{"formula": "AcBa2NaS4", "sg": "C2", "xc": "ML-r2SCAN+rVV10", "hole mass [m_e]": 1.42}